ML-HSE06 hybrid DFT predicts that Al on the Mg site in monoclinic Mg6SeS5 (space group C2/m) (remark: further charges may be stable) has a transition level above valence band (+1/0) of 3.33 eV.
ML-r2SCAN with HSE06 band edges gives Ta on the Hf site in monoclinic La2ZnHfO6 (space group P2_1/c) (remark: further charges may be stable) a transition level above valence band (+1/0) of 4.54 eV.
ML-HSE06 hybrid DFT gives a Li interstitial in trigonal BiMnSbO6 (space group P-31c) (remark: further charges may be stable) a transition level above valence band (+1/0) of 2.26 eV.
ML-DD-RSH-CAM gives Se on the Sb site in rhombohedral CuSbS3 (space group R-3) (remark: further charges may be stable) a transition level above valence band (+1/0) of 0.75 eV.
ML-HSE06 hybrid DFT gives F on Se's site in GaSe (space group P63/mmc) (remark: further charges may be stable) a transition level above valence band (+1/0) of 0.78 eV.
ML-r2SCAN with HSE06 band edges gives N on the O site in tetragonal ScVO4 (space group I4_1/amd) (remark: further charges may be stable) a transition level above valence band (+1/0) of 1.73 eV.
ML-DD-RSH-CAM gives Al on Ge's site in GeO2 (space group Pbcn) (remark: further charges may be stable) a transition level above valence band (+1/0) of 0.82 eV.
ML-r2SCAN+rVV10 with HSE06 band edges predicts that Re on the Mo site in hexagonal MoS2 (space group P6_3/mmc) (remark: further charges may be stable) has a transition level above valence band (+1/0) of 1.06 eV.
ML-r2SCAN with HSE06 band edges predicts that O on the P site in monoclinic IrP2 (space group P2_1/c) (remark: further charges may be stable) has a transition level above valence band (+1/0) of 0.75 eV.
ML-HSE06 hybrid DFT predicts that an O monovacancy in orthorhombic SrHfO3 (space group Pnma) (remark: further charges may be stable) has a transition level above valence band (+1/0) of 4.52 eV.
ML-r2SCAN with HSE06 band edges gives Cl on O's site in MgPdPt2O6 (space group Cmmm) (remark: further charges may be stable) a transition level above valence band (+1/0) of 1.62 eV.
ML-DD-RSH-CAM predicts that La on Ca's site in CaLa2O4 (space group Cmcm) (remark: further charges may be stable) has a transition level above valence band (+1/0) of 5.33 eV.
ML-r2SCAN+rVV10 with HSE06 band edges gives antisite C on the H sublattice in triclinic C20H17NO (space group P-1) (remark: further charges may be stable) a transition level above valence band (+1/0) of 1.18 eV.
ML-HSE06 hybrid DFT predicts that interstitial Sc in monoclinic Sr3ScSb3 (space group P2_1/c) (remark: further charges may be stable) has a transition level above valence band (+1/0) of 1.44 eV.
ML-DD-RSH-CAM predicts that Cr on the Ga site in tetragonal MgGa2O4 (space group P4_122) (remark: further charges may be stable) has a transition level above valence band (+1/0) of 2.24 eV.
ML-HSE06 hybrid DFT gives F on the O site in monoclinic Mg6Zn4Cu5O15 (space group P2_1) (remark: further charges may be stable) a transition level above valence band (+1/0) of 2.17 eV.